ML estimates for known or invented materials (not simulated directly)

With ML-r2SCAN, we obtain for the (10-14) surface of Co3OsSi4 (space group R-3m) a surface energy of 1.61 J/m2.
With ML-r²SCAN+D4, we obtain for the (112) face of Zn₃Ga₅Au₃Se₆S₆ (space group Fddd, orthorhombic) a surface energy of 0.46 J/m2.